Learned estimates of DFT results (not simulated directly)

[ML-r2SCAN+rVV10] two-layer NiO slab (remark: this method failed a lab check): separation work = 0.503 J/m2
[ML-r2SCAN with HSE06 band edges] BaZrO3 (barium zirconium oxide) (No. 221), Co_Zr (remark: further charges may be stable): (0/+1) level relative to the valence band maximum = 1.13 eV
[an ML model of a dielectric-dependent hybrid with spin–orbit coupling] Ba0.5Pb0.5Ti0.75Ge0.25O3/LaSc0.75Al0.25O3 heterojunction, pseudomorphic on CaZr0.5Ge0.5O3(001) (remark: this method failed a lab check): CBM of LaAl0.25Sc0.75O3 relative to Ba0.5Pb0.5Ti0.75Ge0.25O3 = 2.87 eV
[ML-r2SCAN+rVV10] BaLi2GeTeSe3 (No. 8): conduction-band effective mass = 0.43 m₀
[ML-r2SCAN] BaMg2Al (Cmcm), (041) surface: surface energy = 0.65 J/m2
[ML-r2SCAN+U] Sc2CrCuO8 (No. 1): shear modulus G = 53 GPa
[ML-r2SCAN] Rb2AuH (No. 144), temperature: 300: Tr(κ_L)/3 of the isotopically pure material at 300 K (BTE, r2SCAN functional) = 0.49 W m⁻¹ K⁻¹
[ML-r2SCAN+rVV10] Pnnm RuP2(101) on P-3m1 Ba3MgNb2O9(01-11) (remark: this method failed a lab check): interface separation energy = 1.49 J/m2
[ML-r2SCAN+rVV10] P2_13 ZrOS(110) on P6_3/mmc InSe(0001) (remark: this method failed a lab check): interface separation energy = 0.27 J/m2
[ML-RPBE] La4GeAsN (010) (No. 63): RPBE adsorption energy of H = -0.35 eV
[ML-r2SCAN with HSE06's shift] amorphous magnesium oxynitride (MgO0.575N0.283) (remark: a learned potential made the glass; this method failed a lab check): predicted Tauc gap energy E_T = 2.62 eV
[ML-r2SCAN+rVV10] amorphous As20P4S76 (remark: a learned potential made the glass): energy of formation from the elements = -0.01 eV atom⁻¹